# ML estimates for possibly hypothetical materials

ML-r2SCAN+rVV10 with HSE06 band edges gives Ti2CCl2/ML h-BN (remark: this method failed a lab check) an n-type Schottky barrier height of 3.7 eV. ML-r2SCAN+rVV10 with HSE06 band edges predicts that Au(111)/ML arsenene (remark: this method failed a lab check) has an n-type Schottky barrier height of 0.7 eV. ML-r2SCAN+rVV10 with HSE06 band edges gives RuO2(110)/ML PdSe2 (remark: this method failed a lab check) an n-type Schottky barrier height of 1.3 eV. ML-r2SCAN+rVV10 with HSE06 band edges predicts that monolayer GeSe on HfSiS (remark: this method failed a lab check) has an n-type Schottky barrier height of 1.4 eV. ML-r2SCAN+rVV10 with HSE06 band edges gives monolayer GeSe on Pt(111) (remark: this method failed a lab check) an n-type Schottky barrier height of 1.0 eV. ML-r2SCAN+rVV10 with HSE06 band edges predicts that monolayer α-In2Se3 (octahedral In down) on Pd(111) (remark: this method failed a lab check) has an n-type Schottky barrier height of -0.2 eV. ML-r2SCAN+rVV10 with HSE06 band edges predicts that Ag(100)/ML ZrSe3 (remark: this method failed a lab check) has an n-type Schottky barrier height of 0.3 eV. ML-r2SCAN+rVV10 with HSE06 band edges gives Os(10-10)/ML SnSe (remark: this method failed a lab check) an n-type Schottky barrier height of 0.6 eV. ML-r2SCAN+rVV10 with HSE06 band edges gives Cd(0001)/ML GaSe (remark: this method failed a lab check) an n-type Schottky barrier height of 0.5 eV. ML-r2SCAN+rVV10 with HSE06 band edges gives Zn(10-10)/ML Bi2Se3 (remark: this method failed a lab check) an n-type Schottky barrier height of -0.8 eV. ML-r2SCAN+rVV10 with HSE06 band edges gives ZrSiS/ML PtS2 (remark: this method failed a lab check) an n-type Schottky barrier height of 0.7 eV. ML-r2SCAN+rVV10 with HSE06 band edges predicts that V(110)/ML BiOI (remark: this method failed a lab check) has an n-type Schottky barrier height of -0.6 eV.